These calculated values have been blurred a little, so none is exact

[approximate r2SCAN] MgO (magnesium oxide) in Fm-3m, no. 225, diffusion of interstitial Cu, rock-salt, singly positive: ΔE_m for 3D migration = 0.28 eV
[approximate HSE06] alpha-Al2O3 in R-3c, C on O's site next to Ti on Al's site (remark: C_O–Ti_Al(+7) may not be converged; the host may rearrange around C_O–Ti_Al(+7); C_O(+6) may not be converged): association energy (C_O•••••• + Ti_Al• → (C_O–Ti_Al)•••••••, isolated defects minus complex) = -2.54 eV
[approximate HSE06] ordered Hf0.5Zr0.5O2 in Pc, no. 7, Sc-Sc pair (Sc_Hf–Sc_Hf), an ordered alloy: association energy (E_F at the CBM, isolated defects minus complex) = -0.08 eV
[approximate HSE06] alpha-Ge, F-vacancy pair (F_i–V_Ge): association energy (V_Ge× + F_i• → (V_Ge–F_i)•, isolated defects minus complex) = 1.52 eV
[approximate HSE06] BN in F-43m, Be on B's site next to Mg on B's site: association energy (E_F at the VBM, isolated defects minus complex) = 1.11 eV
[approximate HSE06] w-AlN, Ca-Ca pair (Ca_Al–Ca_Al): (+/2+) thermodynamic transition level above the valence band edge = -0.34 eV
[approximate HSE06] diamond (C), Ge-Al pair (Ge_C–Al_C): association energy (E_F at the CBM, isolated defects minus complex) = -3.18 eV
[approximate HSE06] m-HfO2, Nb-C pair (Nb_Hf–C_O) (remark: C_O–Nb_Hf(+7) may not be converged; C_O–Nb_Hf(+5) may not be converged): (5+/7+) thermodynamic transition level above the valence band edge = 2.06 eV
[approximate HSE06] quartz (SiO2) in P3_221, no. 154, P-Mg pair (P_Si–Mg_Si) (remark: the host may rearrange around Mg_Si–P_Si(+1)): (0/+) thermodynamic transition level above the valence band edge = 1.69 eV
[approximate HSE06] rutile GeO2 in P4_2/mnm, no. 136, N-F pair (N_O–F_O): association energy (E_F at midgap, isolated defects minus complex) = 0.22 eV
[approximate HSE06] bixbyite Y2O3, H-Si pair (H_i–Si_Y): association energy (neutral defects, isolated defects minus complex) = 3.7 eV
[approximate r2SCAN] BAs in F-43m, no. 216, diffusion of interstitial S, zinc-blende, net charge 0: ΔE_m for 3D migration = 1.14 eV
[approximate HSE06] 4H-SiC in P6_3mc, no. 186, Si-Si pair (Si_C–Si_C): (0/+) thermodynamic transition level above the valence band edge = 1.59 eV
[approximate HSE06] zircon-type HfSiO4, P-F pair (P_Si–F_O) (remark: some electrons of F_O–P_Si(-6) may be the host's own; F_O–P_Si(-6) may not be converged; the host may rearrange around F_O–P_Si(-6); the host may rearrange around F_O(-1); some electrons of P_Si(-5) may be the host's own; P_Si(-5) may not be converged): association energy (F_O′ + P_Si′′′′′ → (F_O–P_Si)′′′′′′, isolated defects minus complex) = 1.5 eV
[approximate HSE06] wurtzite GaN in P63mc, Al on Ga's site next to Mn on Ga's site: association energy (Al_Ga× + Mn_Ga•• → (Al_Ga–Mn_Ga)••, isolated defects minus complex) = -0.37 eV
[approximate HSE06] hexagonal La2O3 in P-3m1, interstitial O (remark: the host may rearrange around O_i(+2)): (0/2+) thermodynamic transition level above the valence band edge = 0.84 eV
[approximate r2SCAN] ZnO in P63mc, C migration by the interstitial mechanism, wurtzite, charge +2: (0 0 1) in-plane migration barrier = 1.62 eV
[approximate HSE06] bixbyite In2O3 in Ia-3, no. 206, C-C pair (C_O–C_O) (remark: C_O–C_O(+8) is lower with its parts further apart; C_O–C_O(+8) may not be converged; C_O–C_O(+6) may not be converged; a level of C_O–C_O may be missing): (6+/8+) thermodynamic transition level above the valence band edge = 0.41 eV
[approximate HSE06] monoclinic Ga2O3, Sn-Mg pair (Sn_Ga–Mg_Ga): association energy (E_F at midgap, isolated defects minus complex) = 0.62 eV
[approximate HSE06] monoclinic ZrO2 in P2_1/c, no. 14, N-Al pair (N_O–Al_Zr) (remark: Al_Zr–N_O(+4) has rearranged away from the named sites): (3+/4+) thermodynamic transition level above the valence band edge = 1.4 eV
[approximate HSE06] β-Si3N4, P-C pair (P_Si–C_N): association energy (E_F at the VBM, isolated defects minus complex) = -0.41 eV
[approximate HSE06] 2H-MoS2 in P6_3/mmc, no. 194, sulfur divacancy (V_S–V_S): (-/0) thermodynamic transition level above the valence band edge = 0.88 eV
[approximate HSE06] antiferrodistortive SrTiO3, vacancy-Nb pair (V_Sr–Nb_Ti) (remark: sensitive to the host's soft mode; the perfect host can distort, which the reference lacks): association energy (Nb_Ti• + V_Sr′′ → (Nb_Ti–V_Sr)′, isolated defects minus complex) = -0.1 eV
[approximate HSE06] zinc blende GaAs, Zn-Cu pair (Zn_Ga–Cu_Ga): association energy (Cu_Ga′′ + Zn_Ga′ → (Cu_Ga–Zn_Ga)′′′, isolated defects minus complex) = -0.77 eV
[approximate HSE06] diamond cubic Si, S-Bi pair (S_Si–Bi_Si): association energy (neutral defects, isolated defects minus complex) = 1.66 eV
[approximate r2SCAN] Cu2O (copper oxide) in Pn-3m, no. 224, diffusion of interstitial Be, cuprite, doubly positive (remark: In r2SCAN a form with the displaced host atom further from the guest, or the host further rearranged, lies up to 0.1 eV below the lowest compact form; The lowest form's or the saddle's largest moves, in the smaller cell and then in HSE06, add up to over 0.8 Å, so HSE06's value is less sure): ΔE_m for 3D migration = 0.54 eV
[approximate HSE06] zircon (ZrSiO4), H-vacancy pair (H_i–V_O): (2-/-) thermodynamic transition level above the valence band edge = 5.06 eV
[approximate r2SCAN] WSe2 (tungsten selenide) in P6_3/mmc, no. 194, diffusion of interstitial Br, bulk 2H, singly positive: (0 0 1) in-plane migration barrier = 0.53 eV
[approximate HSE06] anatase TiO2 in I41/amd, Al on Ti's site next to Nb on Ti's site: (0/+) thermodynamic transition level above the valence band edge = 0.6 eV
[approximate r2SCAN] Al in Fm-3m, no. 225, diffusion of interstitial H, fcc: ΔE_m for 3D migration = 0.17 eV
[approximate HSE06] zinc blende Si0.5Ge0.5, vacancy-P pair (V_Ge–P_Si), an ordered alloy (remark: P_Si–v_Ge(-1) can rearrange into a lower defect; P_Si–v_Ge(-2) can rearrange into a lower defect): (2-/-) thermodynamic transition level above the valence band edge = 1.19 eV
[approximate HSE06] rhombohedral perovskite LaAlO3, H-H pair (H_i–H_i): (0/2+) thermodynamic transition level above the valence band edge = 2.95 eV